# Properties predicted by machine learning for real and hypothetical materials

| Formula | Functional | Remark | Valence offset (film less substrate) [eV] |
|---|---|---|---|
| monoclinic Gd3BiO3(100)/hexagonal CdS(10-10) | ML-r2SCAN+rVV10 with HSE06 band edges | 4f levels left out | 2.74 |
| tetragonal AgAlSe2(101)/rhombohedral CuGaO2(11-20) | ML-r2SCAN+rVV10 with HSE06 band edges | - | 0.28 |
| P63mc CdS(10-10) on P-3m1 CaCd2P2(0001) | ML-r2SCAN+rVV10 with HSE06 band edges | - | -1.17 |
| cubic InAs(100)/cubic Ca3SnO(100) | ML-r2SCAN+rVV10 with HSE06 band edges | - | -1.14 |
| tetragonal BaMoO4(001)/orthorhombic Zn2SnO4(001) [spinel (100)] | ML-r2SCAN+rVV10 with HSE06 band edges | - | -1.58 |
| β-PbF2(110)/cubic Si(110) | ML-r2SCAN+rVV10 with HSE06 band edges | - | -3.12 |
| P42/mnm GeO2(100) on I4/mmm Sr2TiO4(110) | ML-r2SCAN+rVV10 with HSE06 band edges | - | -0.80 |
| Fd-3m CoCr2O4(111) on P42/mnm MnF2(100) | ML-r2SCAN+rVV10 with HSE06 band edges | - | 0.96 |